Approximate values from a learned model for known or invented materials (not first-principles results).

| formula | theory | remark | ΔV_T [V] |
|---|---|---|---|
| amorphous SiO2/HfO2 interface modified by an oxide layer of 75 at.% P and 25 at.% Po on a cation basis | ML-r2SCAN | a learned potential made the glass; this method failed a lab check; the HfO2 is largely crystalline | -1.000 |